| crystal | symmetry | method | effective mass of electrons [m₀] |
|---|---|---|---|
| AgAlI3Br | Pnma, no. 62 | ML-r2SCAN+rVV10 | 0.49 |